Estimates from a network trained on simulations for real and hypothetical materials

formula  space group  functional  remark  highest-frequency Γ mode without LO–TO splitting [1/cm]
monoclinic Ca2Cu2ZrS5  C2/m  ML-HSE06+D3  without LO-TO splitting  353
RaSr7Ga4Nb4O24  P-43m  ML-PBE0  without LO-TO splitting  851
hexagonal Mg2Al2Se2S3  P-6  ML-r2SCAN+rVV10  without LO-TO splitting  551
C4H7TeNO5  P21/c  ML-r2SCAN+rVV10  without LO-TO splitting  3446
monoclinic Rb2B2Se7  C2/c  ML-r2SCAN+rVV10  without LO-TO splitting  636
TiGe2F8  C2/m  ML-r2SCAN+U  without LO-TO splitting  636
monoclinic CsYSiS4  P2_1  ML-DFT (r2SCAN)  without LO-TO splitting  566
ScGaHfO5  Pm  ML-DFT (r2SCAN)  without LO-TO splitting  765
hexagonal Ni6GeSiB  P-6  ML-DFT (r2SCAN)  without LO-TO splitting  561
orthorhombic Zr2Sc2O7  Cmcm  ML-r2SCANh  without LO-TO splitting  797
trigonal InWO4  P-3m1  ML-r2SCAN+U  without LO-TO splitting  1009
Suzuki-phase Na6MgBr8  -  ML-DFT (r2SCAN)  without LO-TO splitting  237
tetragonal YRu2Ge2  P4/nmm  ML-DFT (r2SCAN)  without LO-TO splitting  284
tetragonal CsBa2PbS4Cl  I4/mcm  ML-r2SCAN+rVV10  without LO-TO splitting  355
monoclinic Yb(OH)2Br  P2_1/m  ML-r2SCAN+rVV10  without LO-TO splitting  3775
monoclinic Ti(TeO3)2  P2_1/c  ML-DFT (r2SCAN)  without LO-TO splitting  853
hexagonal Al5P3  P6_3/mcm  ML-DFT (r2SCAN)  without LO-TO splitting  441
monoclinic NiHfF7  P2/c  ML-DFT (r2SCAN)  without LO-TO splitting  696
LiLa(CO3)2  C2/c  ML-DFT (r2SCAN)  without LO-TO splitting  1540
tetragonal Cs2SrEuBi2  P-4m2  ML-r2SCANh  without LO-TO splitting  132
monoclinic Mg4InGa3P2N10  C2/c  ML-r2SCAN+rVV10  without LO-TO splitting  975
rhombohedral Li2TiGe5Te12Pb4  R3m  ML-r2SCAN+rVV10  without LO-TO splitting  304
triclinic Sr4Ca2Ge3O12  P-1  ML-DFT (r2SCAN)  without LO-TO splitting  814
cubic Pd2NiAl  Fm-3m  ML-DFT (r2SCAN)  without LO-TO splitting  284